Estimates from a network trained on simulations for possibly hypothetical materials.

Calculations on In substituting for Sn (In_Sn) in hafnium nickel stannide in F-43m, cubic with ML-HSE06 hybrid DFT (remark: further charges may be stable) yield a transition level above valence band (+1/0) of 0.01 eV.
With ML-r2SCAN meta-GGA, we obtain for Ag4CdFe2SnO8(102) in P2/c, monoclinic a surface energy of 0.75 J/m².
With ML-r²SCAN with HSE06 band edges, we obtain for a TiP/CdTe(110) stack (remark: this method failed a lab check) an electron barrier of 0.19 eV.
Calculations on the (10-1) surface of iron hafnium fluoride (FeHfF6) in P-1, triclinic (from the bulk band edges) with ML-HSE06 hybrid DFT yield an ionization potential of 6.84 eV.
Calculations on a-Sc0.8Ta0.2O1.24N0.31 in contact with GaP with ML-r²SCAN with hybrid band edges (remark: a learned potential made the glass; this method failed a lab check) yield an electron barrier of 0.90 eV.
With ML-r²SCAN+rVV10, we obtain for Ba2Zn2GeIr(001) in Pm, monoclinic a work function of 1.95 eV.
Calculations on the In0.375Ga0.625As0.875Sb0.125/In0.1875Al0.75Ga0.0625As0.8125Sb0.1875 heterojunction on a (001) GaAs substrate with ML-HSE06 + SOC (remark: this method failed a lab check) yield an electron barrier from the first layer into the second of 0.47 eV.
With ML-r2SCAN meta-GGA, we obtain for the (112) surface of TmPdAl5 in P4/mmm a work function of 4.33 eV.
With ML-HSE06 hybrid DFT, we obtain for rubidium sodium strontium phosphide (Rb2NaSr3P3) in Pnma, orthorhombic an estimated band gap of 1.92 eV.
With ML-HSE06 + SOC, we obtain for InAs0.25P0.75/Hg0.25Cd0.75S on InP(001) (remark: this method failed a lab check) a hole barrier from the first layer into the second of 0.80 eV.
With ML-r2SCAN meta-GGA, we obtain for Ra3TeMoO9 in Imm2, orthorhombic a mean electron mass of 2.56 electron masses.
Calculations on calcium magnesium chloride (CaMg2Cl6) in P-31m, trigonal with ML-r²SCAN and PBEsol+U yield an electronic permittivity of 2.82.
Calculations on intermetallic La2Cu2In(110) in Pbam, orthorhombic with an ML model of the study of adsorption in HSE06 (starting from r²SCAN's structures) yield an adsorption energy of H by HSE06 of -0.75 eV.
With ML-r2SCAN meta-GGA, we obtain for Rb3Si9B3Rh4Se6O42(51-1) in C2, monoclinic a surface energy of 0.90 J/m².
Calculations on the (Pd_Co + Co_Pd) defect complex in lanthanum cobalt palladium phosphide (LaCoPdP2) in P4/nmm, tetragonal (charge: 0) with ML-r2SCAN meta-GGA yield an energy to exchange two nearby atoms of 0.47 eV.
With ML-r²SCAN+rVV10 with HSE06 band edges, we obtain for Ni substituting for Cu (Ni_Cu) in Cu2BeSiTe4 in I-42m, tetragonal (remark: further charges may be stable) a transition level above valence band (0/-1) of 0.77 eV.
Calculations on a N vacancy defect (Vac_N) in neodymium tungsten nitride (NdWN3) in C2/c, monoclinic (in the growth that favours it most) with ML-r²SCAN with HSE06 band edges (remark: further charges may be stable) yield a formation energy with Fermi level in mid gap of 1.03 eV.
With ML-r²SCAN+rVV10, we obtain for intermetallic Ca2Pd2Mn in P4/mbm, tetragonal an estimated band gap of 0.00 eV.
Calculations on the (210) surface of barium platinum selenide (BaPt3Se4) in Pm-3n, cubic with ML-r²SCAN+rVV10 yield a surface energy of 0.83 J/m².
Calculations on KScBi2 in R-3m with ML-r²SCAN+rVV10 yield an estimated band gap of 0.00 eV.
Calculations on (ZrO2)0.92(TiO2)0.08 glass with ML-r²SCAN+rVV10 (remark: a learned potential made the glass) yield a formation energy of -3.64 eV/atom.
Calculations on NaIn(AsO4)F in C2/c, monoclinic with ML-r2SCAN meta-GGA yield a mean electron mass of 0.40 electron masses.
Calculations on the polar orthorhombic ZrO2(110)/TeO2(101) heterojunction with ML-r²SCAN+rVV10 with HSE06 band edges yield a valence offset (film less substrate) of -0.47 eV.
With ML-r2SCAN meta-GGA, we obtain for the (210) surface of GeMo2N4 in Pnma a surface energy of 1.61 J/m².
With ML-r2SCAN meta-GGA, we obtain for Si and Zn on each other's sites in Ca2AuZn4Si3 in P-4m2 (charge: 0) an energy to exchange two nearby atoms of -0.13 eV.
Calculations on the orthorhombic perovskite-type LaGaO3(100)/Nb(110) interface with ML-r²SCAN+rVV10 with HSE06 band edges yield an electron barrier of 1.39 eV.
Calculations on intermetallic BaIn5(131) in Cmmm, orthorhombic with ML-r2SCAN meta-GGA yield a work function of 3.49 eV.
With ML-r²SCAN+rVV10, we obtain for Si0.58Ca0.39Al0.03O0.623N0.648 glass (remark: a learned potential made the glass) a density of 2.91 g/cm³.
With ML-r2SCAN meta-GGA, we obtain for Ge22Te10Se68 glass (remark: a learned potential made the glass) a static dielectric constant of 9.3.
Calculations on vanadium nickel sulfide (VNi2S4) in Cc, monoclinic with ML-r²SCAN+U (remark: without LO-TO splitting) yield a top optical phonon of 445 cm⁻¹.
Calculations on the In0.25Ga0.75As0.3125Sb0.6875/Al0.75Ga0.25Sb heterojunction on a (001) In0.125Ga0.875Sb substrate with ML-HSE06 + SOC (remark: this method failed a lab check) yield an electron barrier from the first layer into the second of 0.93 eV.
With an ML model of a dielectric-dependent hybrid + SOC, we obtain for the SrHf0.25Ti0.75O3/KNbO3 heterojunction on a (001) Ba0.5Pb0.5ZrO3 substrate (remark: this method failed a lab check) an electron barrier from the first layer into the second of -0.69 eV.